Surrogate-model predictions

When Ti2O(10-10) (P-3m1) with a MoC(11-20) (P-6m2) overlayer is calculated with ML-r2SCAN+rVV10, the separation work is 5.8 J/m^2.
When GaPO4(0001) (P3121) with a Mg(0001) (P63/mmc) overlayer is calculated with ML-r2SCAN+rVV10 (remark: this method failed a lab check: work of separation), the separation work is 2.2 J/m^2.
We ran ML-r2SCAN+rVV10 on TlCl(100) (Pm-3m) with a SrGa4(112) (I4/mmm) overlayer (remark: this method failed a lab check: work of separation) and found that its separation work is 0.4 J/m^2.
We ran ML-r2SCAN+rVV10 on SnSe2(0001) (P-3m1) with a W5Si3(110) (I4/mcm) overlayer (remark: this method failed a lab check: work of separation) and found that its separation work is 2.9 J/m^2.
When KH(110) (Fm-3m) with an YPd3(100) (Pm-3m) overlayer is calculated with ML-r2SCAN+rVV10 (remark: this method failed a lab check: work of separation), the separation work is 1.5 J/m^2.
When Im-3m Ta(100) on Pnma NaMgF3(101) is calculated with ML-r2SCAN+rVV10 (remark: this method failed a lab check: work of separation), the separation work is 0.9 J/m^2.
When Cmcm TaB(010) on I4/mmm SrGa4(112) is calculated with ML-r2SCAN+rVV10, the separation work is 3.7 J/m^2.
When CaHCl(001) (P4/nmm) with a Ni3Si(110) (Pm-3m) overlayer is calculated with ML-r2SCAN+rVV10 (remark: this method failed a lab check: work of separation), the separation work is 0.7 J/m^2.
When Cu3VSe4(100) (P-43m) with a Cu3TaS4(100) (P-43m) overlayer is calculated with ML-r2SCAN+rVV10, the separation work is 1.2 J/m^2.
We ran ML-r2SCAN+rVV10 on MgSiN2(100) (Pna21) with a CdO(100) (Fm-3m) overlayer and found that its separation work is 1.9 J/m^2.
We ran ML-r2SCAN+rVV10 on Pnma PtSi(101) on P42/mnm MgF2(110) (remark: this method failed a lab check: work of separation) and found that its separation work is 0.6 J/m^2.
When Pm-3m MgAu(100) on P63/mmc AuSn(10-10) is calculated with ML-r2SCAN+rVV10, the separation work is 1.7 J/m^2.
We ran ML-r2SCAN+rVV10 on R-3m PdCoO2(0001) on F-43m LiZnN(110) (remark: this method failed a lab check: work of separation) and found that its separation work is 3.1 J/m^2.
We ran ML-r2SCAN+rVV10 on GeO2(10-10) (P3121) with a Pd2B(101) (Pnnm) overlayer (remark: this method failed a lab check: work of separation) and found that its separation work is 2.9 J/m^2.
We ran ML-r2SCAN+rVV10 on the Al(111)/SnO2-ended BaSnO3(001) interface (remark: this method failed a lab check: a work of adhesion's change between two substrates) and found that its ideal work of separation (W_sep) is 2.1 J/m^2.
When Re(0001) on Al2O3(100) (β-gallia structure) is calculated with ML-r2SCAN+rVV10 (remark: this method failed a lab check: a work of adhesion's change between two substrates), the ideal work of separation (W_sep) is 0.8 J/m^2.